Estimated by a model fitted to DFT

Compound & System & Method & Remark & (−/2−) CTL above the VBM [eV] \\
\hline
4H-silicon carbide & palladium at the silicon position neighboring zinc at the silicon position & ML-HSE06 hybrid DFT & shallow levels aren't counted & 1.32 \\